crystal & symmetry & system & functional & remark & defect formation energy with E$_F$ halfway between the VBM and CBM [eV] \\
\hline
In2AlP3 & Cc & In vacancy, in the growth that favours it most & ML-r2SCAN+rVV10 with HSE06 band edges & further charges may be stable & 3.28 \\